# ML estimates for possibly hypothetical materials (not first-principles results)

At the ML-r2SCAN+rVV10 shifted to the HSE06 gap level, MnCr8Pd3O23 (P31m) shows a predicted onset above band gap of 0.052 eV.
At the ML-r2SCAN + SOC level, Sc2MoPbWO9 (C2/c) shows a valence spin splitting coefficient α of 0.0000 eV Å.
At the ML-r2SCAN level, SrCaCr4O8 (Iba2) shows an electronic polarisability of 22.3 Å³ per formula unit.
According to ML-r2SCAN, LaGeIrB2 (I-4m2) has a predicted band gap with spin-orbit coupling of 0.00 eV.
According to ML-r2SCAN, Ra2Lu2O5 (Ima2) has a minimum lattice thermal conductivity of 0.700 W/(m K).
According to ML-r2SCAN, Y4Sc3Pd2 (P-62m) has a reflectance (dip in reflectance) of 42.0 %.
At the ML-r2SCAN level, GaFe3Ge3Rh (P1) shows a resistivity times mean free path along best axis of 47.3 ×10⁻¹⁶ Ω m².
According to ML-HSE06, Ta on As's site in Na4CuAgAs2 (C2/m) (remark: further charges may be stable) has a transition level below conduction band (0/-1) of 0.20 eV.
According to ML-r2SCAN, Sc3RuIn3Sn2 (P-62m) has a width of hyperbolic range of 0.000 eV.
According to ML-r2SCAN+rVV10, SrPtGe2 (Cmcm) has an interband ε2 (2 eV) of 10.6.
At the ML-r2SCAN level, MnHfAg4 (Immm) shows an interband ε2 (1.25 eV) of 26.2.
According to ML-r2SCAN, CaO(SO3) (P21) has a r2SCAN gap without the coupling of 6.15 eV.
According to ML-r2SCAN + SOC, Zn2H21Pd4S3N9 (P21/c) has a valence spin splitting coefficient α of 0.0000 eV Å.
According to ML-r2SCAN, Cu7Ga (Fm-3m) has an interband ε2 (1.5 eV) of 7.1.
According to ML-r2SCAN+rVV10, Ga2AlNTe3 (Cm) (for T = 300 K) has a median lifetime (heat carriers) of 25.6 ps.
According to ML-r2SCAN+rVV10, C16H28CoI10O10 (P-1) has an electron density of states mass of 9.2 m_e.